Estimates, from a fitted model

For each compound: ML-estimated band gap [eV]; ML-estimated Young modulus [GPa]; ML-estimated microhardness [GPa]; ML-estimated rigidity [GPa]; ML-estimated characteristic Debye temperature [K]
As₀.₃O₃P₁.₇, 5.0 33 3.48 13.7 298
Eu₂GdInTe₅, 1.1 47 1.72 18.8 166
Tl3In4AgS8, 2.0 44 0.99 17.1 184
Pb₀.₆Ni₀.₄MnO₃ (P4mm, no. 99), 1.5 130 6.4 52 369
Na₃Pd₀.₁Zn₀.₉B₅O₁₀, 2.6 63 4.81 25.3 439
lead(IV) sulfide (PbS₂), 1.1 63 1.59 24.9 206
CeAgTe₂, 1.1 54 1.32 20.5 175
Cd2BiInS5, 1.7 58 1.70 22.5 222
Cd₀.₉₉Be₀.₀₁S, 2.5 48 1.18 17.7 216
Rb₂Pt(BrO₃)₆ (R3̄, no. 148), 2.7 33 2.08 13.0 213
LiBr0.05Cl0.95, 8.8 50 0.331 20.5 393
Er9In10S27, 2.1 63 2.74 24.1 241
ZnAsSe3, 1.8 43 1.51 16.6 199
CdInDyTe₄, 1.1 39 1.74 15.0 159
Cu₈Si₀.₉₄Ge₀.₀₆Se₆, 1.3 64 2.26 24.3 232
AgGaS1Se1, 2.2 52 2.10 18.8 221
La₃DySe₆, 1.4 78 2.50 30.6 232
RbAuF₃, 1.9 33 1.77 12.1 175
Rb₂TiAs₄O₁₃ (P1̄, no. 2), 3.4 80 4.50 32.1 370
NaAsSnS3, 2.1 30 0.82 11.8 208
EuGaCuS₃, 2.2 71 2.66 27.6 270
AgCs0.06Tl1.94I3 (R-3), 2.5 22 0.469 8.2 105
Rb₄Pb₂I₅Br₃, 2.6 17 0.349 6.5 114
Nb3Fe11O24, 2.0 170 7.4 62 516
Mg₃B₂N₄, 4.3 120 7.4 46.4 600
Zn₀.₈₄Mn₀.₁₆Te, 2.3 54 1.38 20.6 205
Gd₂FeSO₆, 2.5 110 5.8 43.1 370
Ag₀.₆₃₅Ga₀.₆₂Ge₀.₃₇₅S₁.₃Te₀.₇, 2.0 48 2.73 18.4 211
Y₀.₂Tb₀.₈AsO₄, 5.4 150 6.3 57 439
CsZnN, 1.4 54 3.06 20.7 209
Zn6S5I2, 3.0 57 1.76 21.8 241
CsSb₀.₉₆Tb₀.₀₄Se₂, 1.5 22 0.71 8.8 132